Estimated by a model fitted to DFT

With ML-predicted r2SCAN+rVV10, we obtain for Mn5Si3-type Ti₅Si₃(101̄1) deposited on rhombohedral Ge₄As₂Te₇(0001) (remark: this method failed a lab check: work of separation) a work of separation of 1.9 J/m².
Calculations on cubic Pd₁₆S₇(110) deposited on half-Heusler HoNiSb(110) with ML-predicted r2SCAN+rVV10 (remark: this method failed a lab check: work of separation) yield a work of separation of 2.77 J/m².
With ML-predicted r2SCAN+rVV10, we obtain for Fm-3m TaC(100) on P-3m1 CaCd2Sb2(10-11) (remark: this method failed a lab check: work of separation) a work of separation of 0.8 J/m².
Calculations on B2 HoHg(110) deposited on corundum-type Mg₄Nb₂O₉(0001) with ML-predicted r2SCAN+rVV10 (remark: this method failed a lab check: work of separation) yield a work of separation of 1.55 J/m².
With ML-predicted r2SCAN+rVV10, we obtain for hexagonal V₂AlC(0001) deposited on tetragonal Ti₃Ge(101) a work of separation of 4.35 J/m².
Calculations on cubic CoSi₂(111) deposited on rhombohedral NaHoS₂(0001) with ML-predicted r2SCAN+rVV10 (remark: this method failed a lab check: work of separation) yield a work of separation of 0.67 J/m².
Calculations on tetragonal WB(001) deposited on hexagonal Pt₂Ge(101̄0) with ML-predicted r2SCAN+rVV10 yield a work of separation of 3.58 J/m².
Calculations on GdFeO3-type SrRuO₃(100) deposited on cubic AgCl(100) with ML-predicted r2SCAN+rVV10 (remark: this method failed a lab check: work of separation) yield a work of separation of 0.81 J/m².
Calculations on hexagonal InGaO₃(0001) deposited on orthorhombic Au₂O₃(100) with ML-predicted r2SCAN+rVV10 yield a work of separation of 1.18 J/m².
With ML-predicted r2SCAN+rVV10, we obtain for Pd(001) on BaSO4(100) (baryte structure) (remark: this method failed a lab check: a work of adhesion's change between two substrates) a work of separation of 0.63 J/m².
Calculations on monoclinic ZrSe₃(001) deposited on tetragonal Si₃Ge(112) [diamond structure (110)] with ML-predicted r2SCAN+rVV10 yield a work of separation of 0.73 J/m².
Calculations on RuAl(110) on LaGaO3(100) (orthorhombic perovskite structure) with ML-predicted r2SCAN+rVV10 (remark: this method failed a lab check: a work of adhesion's change between two substrates) yield a work of separation of 2.26 J/m².
Calculations on CaF2-type NiSi₂(111) deposited on orthorhombic NiSi(001) with ML-predicted r2SCAN+rVV10 yield a work of separation of 2.51 J/m².
With ML-predicted r2SCAN+rVV10, we obtain for R-3c Ni3C(10-14) on Fm-3m Au(110) a work of separation of 3.29 J/m².
Calculations on cubic Mg₂Sn(110) deposited on 1:2 ordered perovskite Ba₃MgNb₂O₉(112̄0) with ML-predicted r2SCAN+rVV10 yield a work of separation of 0.97 J/m².
With ML-predicted r2SCAN+rVV10, we obtain for CrSi2-type NbGe₂(0001) deposited on face-centered cubic Au(110) a work of separation of 2.58 J/m².
Calculations on hexagonal Ti(101̄0) deposited on monoclinic MgGeO₃(110) with ML-predicted r2SCAN+rVV10 (remark: this method failed a lab check: work of separation) yield a work of separation of 2.62 J/m².
Calculations on trigonal MgI₂(0001) deposited on rhombohedral CrGeTe₃(0001) with ML-predicted r2SCAN+rVV10 yield a work of separation of 0.23 J/m².
With ML-predicted r2SCAN+rVV10, we obtain for orthorhombic V₃B₄(001) deposited on CsCl-type VTc(111) a work of separation of 5.06 J/m².
Calculations on AgMg(110)/HfC(110) with ML-predicted r2SCAN+rVV10 (remark: this method has passed no lab check, and failed one on pairs that react) yield a work of separation of 2.77 J/m².
Calculations on hexagonal La(0001) deposited on cubic Ca(100) with ML-predicted r2SCAN+rVV10 yield a work of separation of 1.23 J/m².
With ML-predicted r2SCAN+rVV10, we obtain for fcc Cu(111) deposited on rhombohedral Bi₂Te₂S(0001) (remark: this method failed a lab check: work of separation) a work of separation of 0.9 J/m².
Calculations on tetragonal Ba₄Sb₂O(001) deposited on B1 KF(100) with ML-predicted r2SCAN+rVV10 yield a work of separation of 0.39 J/m².
Calculations on P63/mmc Be(0001) on I4/mmm Sm2O2Te(102) with ML-predicted r2SCAN+rVV10 (remark: this method failed a lab check: work of separation) yield a work of separation of 1.11 J/m².